Task: estimate the ML-r²SCAN+rVV10 result for rhombohedral SrSn2As2(0001) on cubic CaF2(111) (remark: this method failed a lab check).
Answer: work of separation (WoS) 0.25 J/m^2

Task: estimate the ML-DFT (r2SCAN) result for amorphous W61B32Ti7 (remark: a learned potential made the glass).
Answer: density ρ 15.38 g/cm3

Task: estimate the ML-hybrid DFT (HSE06) result for a (100)-oriented Sr6BiSb2P surface (P21/c) (from the bulk band edges).
Answer: E_vac − E_VBM 3.38 eV

Q: What does ML-DFT (r2SCAN) give for a-Si–Zr–Nb–Mg–O–N (13.9 at.% Si, 11.8 at.% Zr, 7.9 at.% Nb, 2.1 at.% Mg, 46.3 at.% O and 18 at.% N) (remark: a learned potential made the glass)?
A: The static dielectric constant is 15.9.